| crystal | symmetry | case | functional | remark | result |
|---|---|---|---|---|---|
| GaSeS | P2_1/c, No. 14 | - | ML-DFT-HSE06 | - | estimated band gap 2.16 eV |
| Hf | P63/mmc | dilute Pt solute | ML-DFT-r2SCAN | - | heat of solution from its element -0.97 eV |
| Pnma Ru2Si(010) on Fm-3m NaCl(100) | - | - | ML-r2SCAN+rVV10 with HSE06 band edges | this method failed a lab check | electron barrier 2.60 eV |
| Ag2PbSiS4 | I222, No. 23 | - | ML-r2SCAN and r2SCAN+rVV10 | - | static dielectric constant 27.6 |